Estimated by a model fitted to DFT

According to surrogate HSE06, Ta_int carrying total charge +1 in GaAs (space group F-43m) (zinc-blende) has a migration enthalpy of 1.69 eV.

At the ML-estimated r2SCAN level, Zr_Zn with a neighbouring V_Zn with charge 0 in zinc-blende ZnTe shows a diffusion barrier of 1.47 eV.

According to ML-predicted HSE06, Fe in interstitial configuration carrying total charge +2 in HfSiO4 (space group I41/amd) (zircon-type) has a diffusion barrier of 0.57 eV.

According to ML-HSE06, Sr_C + V_C complex in the +2 charge state in SiC (space group P63mc) (4H) has an energy barrier for diffusion (excluding formation) of 4.55 eV.

According to ML-predicted r2SCAN, interstitially diffusing Ni, q = 0 in SiGe (ordered zinc-blende) has a migration energy of 0.51 eV.

According to ML-estimated HSE06, vacancy-mediated Ca_Ga (V_Ga partner) with charge +2 in GaSb (space group F-43m) (zinc-blende) has a migration barrier of 1.82 eV.

According to ML-estimated r2SCAN, the +3 state of Ta atom at an interstitial site in ZrO2 (space group P21/c) (monoclinic) has a migration barrier of 2.5 eV.

According to ML-estimated r2SCAN, vacancy-assisted Zr on Zn sites (with V_Zn) in charge state -2 in ZnS (space group F-43m) (zinc-blende) has a migration energy of 1.68 eV.

According to ML-r2SCAN, Sb in interstitial configuration carrying total charge +3 in Y3Al5O12 (space group Ia-3d) (garnet) has a kinetic barrier to long-range diffusion of 1.36 eV.

According to ML-HSE06, interstitially diffusing Mo with charge +3 in Ge (space group Fd-3m) (diamond-cubic) has a rate-limiting migration barrier of 1.51 eV.

According to ML-estimated r2SCAN, N migration by the interstitial mechanism in CdTe (space group F-43m) (zinc-blende, charge +1) has a kinetic barrier to long-range diffusion of 0.88 eV.

According to surrogate r2SCAN, vacancy-mediated Ru_Si (V_Si partner) in NiSi2 (fluorite-type) has a migration barrier of 2.05 eV.

At the ML-predicted r2SCAN level, Lu(Al) diffusing via V(Al) in charge state -3 in AlN (space group P63mc) (wurtzite) shows a hopping barrier for long-range diffusion of 2.85 eV.

At the ML-estimated r2SCAN level, interstitially diffusing Re with charge 0 in HfZrO4 (space group Pc) (ordered ferroelectric) shows a kinetic barrier to long-range diffusion of 1.81 eV.

At the ML-predicted r2SCAN level, interstitial bromine diffusion in WSe2 (space group P63/mmc) (bulk 2H, charge -1) shows a migration barrier of 1.23 eV.

At the estimated r2SCAN level, interstitial bromine diffusion in AlAs (space group F-43m) (zinc-blende, charge -1) shows a kinetic barrier to long-range diffusion of 1.13 eV.

At the estimated r2SCAN level, the In interstitial in charge state +3 in ZrSiO4 (zircon-type) shows an energy barrier for diffusion (excluding formation) of 0.37 eV.

At the ML-predicted HSE06 level, Fe migration by the interstitial mechanism in LaAlO3 (space group R-3c) (rhombohedral, charge +3) shows a migration barrier of 2 eV.

At the estimated r2SCAN level, I in interstitial configuration in the -1 charge state in BN (zinc-blende) shows a rate-limiting migration barrier of 1.95 eV.

At the surrogate r2SCAN level, H in interstitial configuration [-1] in GaN (space group P63mc) (wurtzite) shows a hopping barrier for long-range diffusion of 1.7 eV.

According to ML-estimated HSE06, Ru interstitial in charge state 0 in zinc-blende InP has a diffusion barrier of 0.93 eV.

At the ML-r2SCAN level, Ge migration by the interstitial mechanism in CaF2 (space group Fm-3m) (fluorite-type, charge +2) shows a migration barrier of 1.74 eV.

At the ML-HSE06 level, substitutional Se on the P sublattice diffusing with a P vacancy, q = -2 in GaP (zinc-blende) shows a kinetic barrier to long-range diffusion of 3.08 eV.

According to ML-predicted r2SCAN, mobile interstitial Ge carrying total charge 0 in β-Ga2O3 has a migration barrier of 0.52 eV.

According to surrogate HSE06, niobium migration by the interstitial mechanism in InGaAs2 (space group P-4m2) (ordered zinc-blende, charge +2) has a migration barrier of 1.27 eV.

At the ML-estimated r2SCAN level, interstitial Ni [+1] in bixbyite In2O3 shows a migration energy of 0.61 eV.

At the ML-predicted HSE06 level, W on Sc moving with a neighbouring V_Sc, q = 0 in Sc2O3 (space group Ia-3) (bixbyite) shows a migration barrier of 3.27 eV.

At the ML-r2SCAN level, diffusing F interstitials [+1] in SiO2 (α-quartz) shows a migration barrier of 1.14 eV.

At the ML-r2SCAN level, the interstitial S atom in charge state +2 in rutile GeO2 shows a migration barrier of 1.51 eV.

At the surrogate HSE06 level, interstitial W atoms [0] in YOF (rhombohedral) shows a diffusion barrier of 1.84 eV.

At the ML-estimated r2SCAN level, interstitial lanthanum diffusion in LiTaO3 (space group R3c) (rhombohedral, charge +3) shows a rate-limiting migration barrier of 2.97 eV.

At the surrogate r2SCAN level, the Re_Al–V_Al complex, q = +1 in Al2O3 (space group C2/m) (θ-phase) shows a migration barrier of 3.15 eV.